{"formula": "Mo3SiB2", "sg": "I-4m2, No. 119", "xc": "ML-r²SCAN", "light transmittance τv of a 10 nm layer [%]": 21}
{"formula": "AgAl2", "sg": "I4/mcm", "case": "(101) surface", "xc": "ML-r²SCAN", "mean tensile surface stress (τ11 + τ22)/2 [N/m]": 0.9}